# Predictions of a model fitted to DFT for possibly hypothetical materials

formula & space group & method & electron density of states mass [m_e] \\
\hline
Tb3MgCu5P2S12 & P21 & ML-r2SCAN meta-GGA & 1.56 \\
Cl2 H15 N1 P1 Sn5 W1 & P$\bar{1}$, triclinic & ML-r2SCAN+rVV10 & 1.58 \\
Ge2 Te5 Tl2 & C2/c, monoclinic & ML-r2SCAN+rVV10 & 0.91 \\
Rb2Na2SnSe4 & P212121 & ML-r2SCAN meta-GGA & 0.33 \\
MgSnO2F2 & P-4m2 & ML-r2SCAN meta-GGA & 0.40 \\
C13H11Cl2Br3O3 & P21 & ML-r2SCAN+rVV10 & 7.3 \\
Na2PbOsF8 & P1 & ML-r2SCAN+U & 17.7 \\
Br3 Sb1 U1 & C2/m, monoclinic & ML-r2SCAN+rVV10 & 2.56 \\